# ML estimates for known or invented materials

With ML-r2SCAN with HSE06 band edges, we obtain for the point defect O_Zn in ZnBeO2 in I-42d, no. 122 (remark: further charges may be stable) a transition level above valence band (+1/0) of 1.28 eV.

With ML-HSE06, we obtain for the point defect N_S in CaAlPbS4F in C2/c, no. 15 (remark: further charges may be stable) a transition level above valence band (+1/0) of 0.52 eV.

With ML-r2SCAN+rVV10 with HSE06 band edges, we obtain for the point defect Al_Mg in ordered Mg0.5Cd0.5Te0.75Se0.25 in C2, no. 5 (remark: further charges may be stable) a transition level above valence band (+1/0) of 2.31 eV.

Calculations on the point defect Nb_i in LiBa3NbO6 in R-3c, no. 167 with ML-r2SCAN with HSE06 band edges (remark: further charges may be stable) yield a transition level above valence band (+1/0) of 3.90 eV.

With ML-DD-RSH-CAM, we obtain for the point defect Mo_As in barium pyroarsenate in C2/c, no. 15 (remark: further charges may be stable) a transition level above valence band (+1/0) of 5.61 eV.

With ML-r2SCAN with HSE06 band edges, we obtain for the point defect P_In in ordered In0.5Ga0.5P in I-42d, no. 122 (remark: further charges may be stable) a transition level above valence band (+1/0) of 1.12 eV.

Calculations on the point defect Nb_O in monoclinic barium disilicate with ML-HSE06 (remark: further charges may be stable) yield a transition level above valence band (+1/0) of 3.90 eV.

Calculations on the point defect V_P in ordered GaAs0.8P0.2 in C2221, no. 20 with ML-HSE06 (remark: further charges may be stable) yield a transition level above valence band (+1/0) of 0.76 eV.

With ML-HSE06, we obtain for the point defect N_O in ordered Mg0.125Zn0.875O in P3m1, no. 156 (remark: further charges may be stable) a transition level above valence band (+1/0) of 0.37 eV.

With ML-r2SCAN with HSE06 band edges, we obtain for interstitial O in K15Rb5Na4Se4O8 in P21/m (remark: further charges may be stable) a transition level above valence band (+1/0) of 0.36 eV.

With ML-r2SCAN with HSE06 band edges, we obtain for the point defect Sr_i in Sr2WO4S in P-1, no. 2 (remark: further charges may be stable) a transition level above valence band (+1/0) of 2.73 eV.

Calculations on interstitial O in AlNbO4 in P2/c with ML-r2SCAN with HSE06 band edges (remark: further charges may be stable) yield a transition level above valence band (+1/0) of 1.31 eV.

With ML-r2SCAN+rVV10 with HSE06 band edges, we obtain for In on Zn's site in ZnIn2Se2O2 in P1 (remark: further charges may be stable) a transition level above valence band (+1/0) of 1.49 eV.

With ML-r2SCAN with HSE06 band edges, we obtain for Al on Mg's site in MgCdSi2P4 in I-4 (remark: further charges may be stable) a transition level above valence band (+1/0) of 2.10 eV.

With ML-HSE06, we obtain for the point defect Ge_i in AgLaGe2O6 in C2/c, no. 15 (remark: further charges may be stable) a transition level above valence band (+1/0) of 2.71 eV.

Calculations on the point defect Nb_Ti in PTO in P4mm, no. 99 with ML-r2SCAN with HSE06 band edges (remark: further charges may be stable) yield a transition level above valence band (+1/0) of 2.63 eV.

Calculations on the point defect Ba_Sr in SrSc2S4 in Pnma, no. 62 with ML-r2SCAN with HSE06 band edges (remark: further charges may be stable) yield a transition level above valence band (+1/0) of 0.01 eV.

Calculations on the point defect Ni_Sc in Y3ScO6 in Ia-3, no. 206 with ML-r2SCAN with HSE06 band edges (remark: further charges may be stable) yield a transition level above valence band (+1/0) of 1.41 eV.

Calculations on the point defect Sm_Cd in Suzuki phase Na6CdCl8 with ML-HSE06 (remark: further charges may be stable; 4f levels left out) yield a transition level above valence band (+1/0) of 4.55 eV.

With ML-HSE06, we obtain for the point defect S_Be in Be3Se2S in Cc, no. 9 (remark: further charges may be stable) a transition level above valence band (+1/0) of 0.82 eV.

With ML-DD-RSH-CAM, we obtain for the point defect V_F in BaCuMgF7 in P21/c, no. 14 (remark: further charges may be stable) a transition level above valence band (+1/0) of 3.74 eV.

Calculations on the point defect V_Se in KTbSe2 in R-3m, no. 166 with ML-DD-RSH-CAM (remark: further charges may be stable; 4f levels left out) yield a transition level above valence band (+1/0) of 2.88 eV.

Calculations on the point defect W_Mg in ordered Mg0.5Cd0.5Te in R3m, no. 160 with ML-r2SCAN+rVV10 with HSE06 band edges (remark: further charges may be stable) yield a transition level above valence band (+1/0) of 1.20 eV.

With ML-r2SCAN with HSE06 band edges, we obtain for the point defect N_O in magnesium tungsten oxide in P2/c, no. 13 (remark: further charges may be stable) a transition level above valence band (+1/0) of 1.71 eV.